Task: estimate the ML-r2SCAN+rVV10 result for Co(0001) on Ti2N(111) (anti-rutile structure) (remark: this method failed a lab check).
Answer: work of separation (WoS) 3.45 J m-2